Machine-learning estimates, not calculations

According to ML-r2SCAN+rVV10, tetragonal TiAl3(101) with a fcc Cu(111) overlayer has an interface separation energy of 3.33 J/m².
At the ML-r2SCAN+rVV10 level, L12 ThRh3(100) with a monoclinic Ni3Sn4(001) overlayer shows an interface separation energy of 4.56 J/m².
At the ML-r2SCAN+rVV10 level, cubic Hg3S2Cl2(100) with a hexagonal BeO(11-20) overlayer shows an interface separation energy of 0.42 J/m².
At the ML-r2SCAN+rVV10 level, Ir(111) on LaGaO3(120) (orthorhombic perovskite structure) (remark: this method failed a lab check: a work of adhesion's change between two substrates) shows a work of interfacial separation per unit area of 1.57 J/m².